# Values estimated by a neural network for known or invented materials (not calculations)

ML-r²SCAN+U shifted to the HSE06 gap gives SrFe2(As2O7)2 (No. 2) a long-wavelength birefringence of 0.043.
ML-r²SCAN+rVV10 shifted to the HSE06 gap gives S8H22N2O7 (No. 5) a long-wavelength birefringence of 0.090.
ML-r²SCAN shifted to the HSE06 gap predicts that CaSO3 (No. 14) has a long-wavelength birefringence of 0.094.
ML-r²SCAN+rVV10 shifted to the HSE06 gap gives TlCaScCl6 (P-31c) a long-wavelength birefringence of 0.0088.
ML-r²SCAN+rVV10 shifted to the HSE06 gap predicts that SrMgBr3Cl (No. 74) has a long-wavelength birefringence of 0.029.
ML-r²SCAN shifted to the HSE06 gap gives RbYbSiO4 (No. 62) a long-wavelength birefringence of 0.0200.
ML-r²SCAN shifted to the HSE06 gap predicts that Cd2LaPd2TaO8 (No. 123) has a long-wavelength birefringence of 0.113.
ML-r²SCAN+rVV10 shifted to the HSE06 gap predicts that C15H11BrO4 (No. 4) has a long-wavelength birefringence of 0.27.
ML-r²SCAN+rVV10 shifted to the HSE06 gap gives ScTi3N5 (Cm) a long-wavelength birefringence of 0.192.
ML-r²SCAN shifted to the HSE06 gap predicts that Cs2Pu2(AsO4)F7 (No. 14) has a long-wavelength birefringence of 0.074.
ML-r²SCAN+rVV10 shifted to the HSE06 gap predicts that barium yttrium lithium sulfide (BaYLiS3) (No. 13) has a long-wavelength birefringence of 0.043.
ML-r²SCAN shifted to the HSE06 gap gives Tl2Ce2O5F2 (I4/mmm) a long-wavelength birefringence of 0.081.
ML-r²SCAN shifted to the HSE06 gap predicts that Hf7CdSi3Pb2O23 (No. 15) has a long-wavelength birefringence of 0.032.
ML-r²SCAN+rVV10 shifted to the HSE06 gap predicts that C12H9Br2NO2Mo (No. 2) has a long-wavelength birefringence of 0.33.
ML-r²SCAN shifted to the HSE06 gap + SOC predicts that strontium zinc chloride (SrZn2Cl6) (No. 166) has a long-wavelength birefringence of 0.034.
ML-r²SCAN+rVV10 shifted to the HSE06 gap predicts that Ge4H5P5O2 (Pm) has a long-wavelength birefringence of 0.186.
ML-r²SCAN shifted to the HSE06 gap gives Cu2Al2SeS3 (No. 5) a long-wavelength birefringence of 0.0221.
ML-r²SCAN shifted to the HSE06 gap predicts that RbAlAs2S7 (No. 5) has a long-wavelength birefringence of 0.192.
ML-r²SCAN+rVV10 shifted to the HSE06 gap gives C6H16Cl4O4Pt (P21/c) a long-wavelength birefringence of 0.072.
ML-r²SCAN+rVV10 shifted to the HSE06 gap gives cesium thallium bromide (Cs2TlBr5) (No. 107) a long-wavelength birefringence of 0.091.
ML-r²SCAN shifted to the HSE06 gap + SOC predicts that Bi(HTeO3)(TeO3) (No. 36) has a long-wavelength birefringence of 0.127.
ML-r²SCAN shifted to the HSE06 gap predicts that francium magnesium fluoride (FrMg2F5) (No. 74) has a long-wavelength birefringence of 0.0048.
ML-r²SCAN shifted to the HSE06 gap predicts that KH3F4 (No. 167) has a long-wavelength birefringence of 0.033.
ML-r²SCAN+rVV10 shifted to the HSE06 gap predicts that rubidium gallium selenide (RbGaSe2) (No. 70) has a long-wavelength birefringence of 0.112.
ML-r²SCAN+U+rVV10 shifted to the HSE06 gap predicts that Cr3TeBr7 (No. 156) has a long-wavelength birefringence of 0.151.
ML-r²SCAN+rVV10 shifted to the HSE06 gap predicts that lithium manganese selenide (Li2MnSe2) (No. 72) has a long-wavelength birefringence of 0.070.
ML-r²SCAN shifted to the HSE06 gap gives UTeO6 (No. 7) a long-wavelength birefringence of 0.055.
ML-r²SCAN+rVV10 shifted to the HSE06 gap predicts that tin gallium hydride (SnGa12H12) (No. 9) has a long-wavelength birefringence of 0.201.
ML-r²SCAN+rVV10 shifted to the HSE06 gap predicts that RbSiS2F (No. 11) has a long-wavelength birefringence of 0.198.
ML-r²SCAN shifted to the HSE06 gap gives Cs3KSe2O2F8 (No. 2) a long-wavelength birefringence of 0.067.
ML-r²SCAN+rVV10 shifted to the HSE06 gap gives TiMo3Se2S6 (No. 156) a long-wavelength birefringence of 0.95.
ML-r²SCAN shifted to the HSE06 gap predicts that Ag3Fe(PO4)2 (No. 12) has a long-wavelength birefringence of 0.038.